Task: estimate the ML-r2SCAN+rVV10 result for FrRbSiTe2S in Cc, monoclinic.
Answer: ΔE_f -0.97 eV atom⁻¹